{"compound": "amorphous Sb66Ta26La8 oxide", "method": "ML-r2SCAN meta-GGA", "remark": "a learned potential made the glass", "formation energy [eV/atom]": -2.17}
{"compound": "amorphous silicon aluminum oxynitride (Si0.96Al0.04O0.223N1.171)", "method": "ML-r²SCAN with HSE06's shift", "remark": "a learned potential made the glass; this method failed a lab check", "predicted Tauc gap [eV]": 4.72}
{"compound": "FeGe on β-Ga2O3(001)", "method": "ML-r²SCAN with HSE06 band edges", "remark": "this method failed a lab check", "electron barrier [eV]": 0.79}
{"compound": "TiMn7Tl8Sb8", "space_group": "F-43m", "method": "ML-r2SCAN meta-GGA", "shear modulus [GPa]": 14.7}
{"compound": "junction between Ga0.375Al0.625N and Zn0.9375Cd0.0625O, (10−10) orientation, at the in-plane lattice constant of In0.375Al0.625N", "method": "ML-HSE06 + spin-orbit coupling", "remark": "this method failed a lab check", "hole barrier from the first layer into the second [eV]": -0.29}
{"compound": "junction between β-Ga1.5Al0.5O3 and β-Al0.25In0.25Ga1.5O3, (001) orientation, at the in-plane lattice constant of β-In0.25Ga1.75O3", "method": "an ML model of a dielectric-dependent hybrid + spin-orbit coupling", "remark": "this method failed a lab check", "electron barrier from the first layer into the second [eV]": -0.31}
{"compound": "amorphous Zr83P9Li8 oxide", "method": "ML-r²SCAN+rVV10", "remark": "a learned potential made the glass", "density [g/cm³]": 5.05}
{"compound": "Ti4P3 on Si(111), with segregated B", "method": "ML-r2SCAN meta-GGA", "interface energy [J/m²]": 1.07}
{"compound": "Ni3RuSb3", "space_group": "#194", "system": "neutral Ni vacancy (V_Ni), Ni-rich", "method": "ML-r²SCAN+rVV10", "formation energy [eV]": 0.23}
{"compound": "ordered Ba0.6Ca0.4Al2O4(12-1) surface", "space_group": "#14", "method": "ML-DFT (PBEsol)", "ionization potential [eV]": 5.28}
{"compound": "MgAl2SiC3", "space_group": "#31", "method": "ML-DD-r²SCANH", "predicted band gap [eV]": 2.95}
{"compound": "two-layer AcPS4", "method": "ML-r²SCAN+rVV10", "remark": "this method failed a lab check", "work of separation [J/m²]": 0.248}
{"compound": "Ba2Mg9ZnGa17Rh3", "space_group": "#65", "method": "ML-r2SCAN meta-GGA", "plasma frequency [eV]": 3.60}
{"compound": "Mg16GeC7(111) surface", "space_group": "#225", "method": "ML-RPBE", "adsorption energy of N by RPBE [eV]": -0.17}
{"compound": "amorphous K48Si31P21 oxide", "method": "ML-r²SCAN+rVV10", "remark": "a learned potential made the glass", "density [g/cm³]": 2.49}
{"compound": "ordered Ca0.5Sr0.5F2(101) surface", "space_group": "#123", "method": "ML-r2SCAN meta-GGA", "ionization potential [eV]": 8.09}
{"compound": "Ba3YScTeO10", "space_group": "#12", "method": "ML-r2SCAN meta-GGA", "bulk modulus [GPa]": 136}
{"compound": "amorphous Sn54Ca40Si6 oxide", "method": "ML-r²SCAN with HSE06's shift", "remark": "a learned potential made the glass; this method failed a lab check", "predicted Tauc gap [eV]": 3.22}
{"compound": "AlSi4As", "space_group": "#82", "system": "Al vacancy (V_Al)", "method": "ML-DD-RSH-CAM", "remark": "further charges may be stable", "transition level above valence band (0/-1) [eV]": 0.58}
{"compound": "CaLaCrWO6", "space_group": "#7", "method": "ML-r2SCAN meta-GGA", "remark": "without LO-TO splitting", "highest zone-center phonon [cm-1]": 743}
{"compound": "Sc4BN5", "space_group": "#40", "system": "Cu interstitial defect (Cu_i), at the defect's most favorable μ limit", "method": "ML-r²SCAN with HSE06 band edges", "remark": "further charges may be stable", "formation energy with Fermi level in mid gap [eV]": 2.52}
{"compound": "BiY2TaTe6", "space_group": "R3", "method": "ML-r2SCAN meta-GGA", "shear modulus [GPa]": 13.2}
{"compound": "junction between CdSe0.5S0.5 and InSb, (110) orientation, at the in-plane lattice constant of CdS0.625Te0.375", "method": "ML-HSE06 + spin-orbit coupling", "remark": "this method failed a lab check", "hole barrier from the first layer into the second [eV]": -1.93}
{"compound": "Sr3Ga14Pb2", "space_group": "I4/mmm", "system": "(001) surface", "method": "ML-RPBE", "adsorption energy of O by RPBE [eV]": 0.21}
{"compound": "Sb", "space_group": "#166", "system": "Ru at infinite dilution", "method": "ML-r²SCAN+rVV10", "heat of solution from its element [eV]": 1.32}
{"compound": "a-Hf0.3Se0.3Te0.28Sb0.12", "method": "ML-r²SCAN+rVV10", "remark": "a learned potential made the glass", "density [g/cm³]": 7.69}
{"compound": "Cr2Mn5N2", "space_group": "C2/m", "system": "(31-1) surface", "method": "ML-r2SCAN meta-GGA", "surface energy [J/m2]": 1.49}
{"compound": "Au2SnTeS2", "space_group": "#44", "method": "ML-HSE06 hybrid DFT", "electronic permittivity": 8.5}
{"compound": "YIr3B", "space_group": "#221", "method": "ML-r2SCAN meta-GGA", "remark": "without LO-TO splitting", "highest zone-center phonon [cm-1]": 556}
{"compound": "Sb3TiTaO9", "space_group": "#4", "method": "ML-r2SCAN meta-GGA", "bulk modulus [GPa]": 59}
{"compound": "Sr2SI2", "space_group": "#166", "method": "ML-r²SCAN+rVV10", "electron effective mass [m_e]": 0.67}
{"compound": "HfMn2F8", "space_group": "#12", "method": "ML-r²SCAN and r²SCAN+rVV10", "electronic permittivity": 2.37}